amorphous Nb2O5-PbO (molar ratio 80.2:19.8)
functional: ML-r2SCAN+rVV10
remark: a learned potential made the glass
formation energy: -2.7 eV per atom

amorphous SnO2–In2O3–HfO2 (67.9 mol% SnO2, 25.8 mol% In2O3, 6.3 mol% HfO2)
functional: ML-r2SCAN+rVV10
remark: a learned potential made the glass
tensile modulus: 121 GPa